Rough figures, taken from calculations and perturbed at random

compound & symmetry & system & method & remark & result \\
\hline
BeO & P63mc & Ti_Be + V_Be complex in the 0 charge state, wurtzite & approximate HSE06 & - & migration barrier (within the (0 0 1) plane) 2.3 eV \\
Ga2O3 & C2/m & mobile interstitial Ge [+2], β-phase & approximate HSE06 & - & migration enthalpy (along [0 1 0]) 1.29 eV \\
Al2O3 & - & Ni interstitial, q = 0, θ-phase & approximate r2SCAN & - & migration barrier (along [0 1 0]) 0.36 eV \\
Si & Fd-3m & Zn in interstitial configuration [+2], diamond-cubic & approximate r2SCAN & - & energy barrier for diffusion (excluding formation) (in all three dimensions) 0.81 eV \\
WSe2 & - & vacancy-mediated O_Se (V_Se partner) carrying total charge 0, bulk 2H & approximate r2SCAN & - & kinetic barrier to long-range diffusion (within the (0 0 1) plane) 3.97 eV \\
zinc-blende ZnTe & #216 & vanadium interstitial migration, neutral charge state, unpaired electrons: 3 & approximate r2SCAN & The search reached its limit of time before it had tried every likely hop, so a lower path is likelier than usual; In r2SCAN, at the highest saddle, a mostly filled level lies 0.31 eV above the host's conduction edge, so with that method's gap the defect may not hold this charge there; If the spin changes on the way, to 5 unpaired electrons, the barrier in r2SCAN could be as low as 0.73 eV; If the spin changes on the way, to 5 unpaired electrons, the barrier in HSE06 could be as low as 0.82 eV & migration barrier (in all three dimensions) 0.51 eV \\
orthorhombic NiSi & - & C interstitial & approximate r2SCAN & - & activation energy for migration (along [1 0 0]) 1.14 eV \\
Y3Al5O12 & Ia-3d & Si in interstitial configuration [+4], garnet & approximate r2SCAN & - & migration barrier (in all three dimensions) 1.97 eV \\